Q: What does ML-r²SCAN + spin-orbit coupling give for C15H12Br2O2 in P-1?
A: The k-linear conduction-band spin-splitting coefficient is 0.0000 eV Å.

Q: What does ML-r2SCAN give for Ag8MgGa4 in C2/m?
A: The (ρλ)_max (worst transport axis) is 14.4 ×10⁻¹⁶ Ω m².

Q: What does ML-r²SCAN+rVV10 shifted to the HSE06 gap give for CaHCl2 in C2/m?
A: The index of refraction at 589 nm is 1.65.

Task: estimate the ML-r2SCAN result for Nb4C3N in Pm-3m.
Answer: transverse acoustic velocity 5.09 km/s

Q: What does ML-r2SCAN give for Zr2NiAl2Si in Pmm2?
A: The cohesion energy is 5.38 eV per atom.

Q: What does ML-r2SCAN give for TaPt9P2 in P4/mmm?
A: The visible light transmittance of a 10 nm film is 14.7 %.

Task: estimate the ML-r2SCAN result for ZrSn3 in P6_3/mmc.
Answer: reflectivity at 633 nm 63.2 %

Q: What does ML-r²SCAN+rVV10 give for RuMoS4 in Amm2?
A: The hole effective mass along the c axis is 1.51 m_e.

Q: What does ML-r2SCAN give for Sr2AuZn4Ga3 in P-4m2?
A: The reflectivity at 550 nm is 61.3 %.

Q: What does ML-r2SCAN give for Nb8GeB2As in P4/nmm?
A: The single-crystal elastic constant C11 is 377 GPa.

Task: estimate the ML-r²SCAN+rVV10 result for Rb3YGa3Se12 in Pm.
Answer: single-crystal elastic constant C33 35 GPa

Q: What does ML-r2SCAN give for V3Mn4P4 in Immm?
A: The D(EF) is 0.571 per eV per atom.